Estimates for ideal, clean interfaces

Pb-terminated tetragonal perovskite-type PbTiO3 (100) covered by Al3Sc (111) by surrogate r²SCAN+rVV10 (remark: this method failed a lab check: a work of adhesion's change between two substrates) -> work of separation 0.9 J/m2